{"formula": "AlCH", "sg": "P4/nmm", "xc": "ML-r²SCAN", "static εr": 8}
{"formula": "Rb5Ba3WSb3O16", "sg": "P1", "xc": "ML-r²SCAN", "static εr": 13}
{"formula": "RbCsSe", "sg": "Pnma", "xc": "ML-r2SCAN and r2SCAN+rVV10", "static εr": 8}
{"formula": "BaLaMgTaO6", "sg": "Pc", "xc": "ML-r²SCAN", "static εr": 27}
{"formula": "TaIrS2O2", "sg": "P2_1/m", "xc": "ML-r²SCAN", "static εr": 17}
{"formula": "Dy2S3", "sg": "Pnma", "xc": "ML-r2SCAN and PBEsol", "static εr": 19}
{"formula": "CuAlTeS", "sg": "Cc", "xc": "ML-HSEsol", "static εr": 9}
{"formula": "Ca2Ac3YSn2O12", "sg": "Pm", "xc": "ML-r²SCAN", "static εr": 22}
{"formula": "LiEuP4O12", "sg": "Aem2", "xc": "ML-r²SCAN", "static εr": 6.4}
{"formula": "SrLa2O6", "sg": "P63/mcm", "xc": "ML-r²SCAN", "static εr": 18}
{"formula": "Ti2TcO6", "sg": "P222_1", "xc": "ML-r²SCAN", "static εr": 61}
{"formula": "NaBS2", "sg": "R-3c", "xc": "ML-r²SCAN", "static εr": 8}
{"formula": "Be3Al4C9N12O6", "sg": "R3", "xc": "ML-r²SCAN", "static εr": 4.6}
{"formula": "Mg2Cd2Sn4AsP7", "sg": "P3", "xc": "ML-r²SCAN", "static εr": 12}
{"formula": "Ba6ZrO8", "sg": "Fm-3m", "xc": "ML-r²SCAN", "static εr": 27}
{"formula": "InPdBiF6", "sg": "P3", "xc": "ML-r2SCAN+U+rVV10 and HSE06", "static εr": 22}